Estimated by a model fitted to DFT

Formula  Space group  Case  Functional  Remark  Transition level ε(2-/-) measured from the VBM [eV]
o-HfO₂  Pca2₁  hafnium-site tantalum next to hafnium-site scandium  ML-predicted HSE06 hybrid DFT  shallow levels aren't counted  5.35